Estimated by a model fitted to DFT

ML-HSE06 gives the first-neighbour pair formed by C on the Si sublattice and Pd on the Si sublattice in silicon a binding energy for C_Si(0) + Pd_Si(0) → C_Si–Pd_Si(0) of 0.62 eV.